## CsLaZnTe$_3$ (space group Cmcm)
ML-r²SCAN+rVV10 and r²SCAN results
binding energy E$_{pol}$ of a hole polaron: 34 meV

## Sr$_2$SiSe$_4$ (space group P2$_1$/m)
ML-r²SCAN+rVV10 and r²SCAN results
binding energy E$_{pol}$ of a hole polaron: 59 meV

## BaGdSnH (space group P3m1)
ML-r2SCAN meta-GGA results
binding energy E$_{pol}$ of a hole polaron: 15.3 meV

## PbZn$_2$O$_4$ (space group Imma)
ML-r2SCAN meta-GGA results
binding energy E$_{pol}$ of a hole polaron: 164 meV

## Cs$_7$Y$_3$Zn$_9$Te$_{17}$ (space group P$\bar{1}$)
ML-r²SCAN+rVV10 and r²SCAN results
binding energy E$_{pol}$ of a hole polaron: 35 meV

## SrY$_2$Si$_2$S$_9$ (space group Cc)
ML-r²SCAN+rVV10 and r²SCAN results
binding energy E$_{pol}$ of a hole polaron: 96 meV

## SrYMgCuSe$_4$ (space group P1)
ML-r2SCAN meta-GGA results
binding energy E$_{pol}$ of a hole polaron: 52 meV

## Ca$_3$Zr$_2$SnO$_9$ (space group I4$_1$/amd)
ML-r2SCAN meta-GGA results
binding energy E$_{pol}$ of a hole polaron: 282 meV

## BaLaO2F (space group P4/mmm)
ML-r2SCAN meta-GGA results
binding energy E$_{pol}$ of a hole polaron: 258 meV

## BiAg3S3 (space group R-3)
ML-r2SCAN meta-GGA results
binding energy E$_{pol}$ of a hole polaron: 36 meV

## Ca3Cd3Te2O12 (space group R-3)
ML-r2SCAN meta-GGA results
binding energy E$_{pol}$ of a hole polaron: 323 meV

## Na$_6$LiTa$_3$Nb$_4$O$_{21}$ (space group P2$_1$/c)
ML-r2SCAN meta-GGA results
binding energy E$_{pol}$ of a hole polaron: 426 meV

## ThZn$_6$Si$_5$O$_{18}$ (space group Ia$\bar{3}$d)
ML-r2SCAN meta-GGA results
binding energy E$_{pol}$ of a hole polaron: 347 meV

## MgZn$_2$S$_3$ (space group P2$_1$/m)
ML-r2SCAN meta-GGA results
binding energy E$_{pol}$ of a hole polaron: 79 meV

## Sr$_3$B$_3$N$_5$ (space group P$\bar{1}$)
ML-r2SCAN meta-GGA results
binding energy E$_{pol}$ of a hole polaron: 235 meV

## BeHgSeTe (space group P3m1)
ML-r2SCAN meta-GGA results
binding energy E$_{pol}$ of a hole polaron: 16.4 meV